Machine-learning estimates, not calculations

According to estimated r²SCAN+rVV10, C2/m TaTe2(20-1) on P-6m2 WC(10-11) has a work of separation of 1.4 J/m².

According to estimated r²SCAN+rVV10, AuSn(10-11) grown on BaAl2Te4(100) (remark: this method failed a lab check: work of separation) has a work of separation of 0.5 J/m².

According to estimated r²SCAN+rVV10, Pm-3m Sr3SnO(100) on Pnma SrCaSi(001) (remark: this method failed a lab check: work of separation) has a work of separation of 1 J/m².

According to estimated r²SCAN+rVV10, Cmcm ZrGe2(010) on F-43m AlP(110) (remark: this method failed a lab check: work of separation) has a work of separation of 1.8 J/m².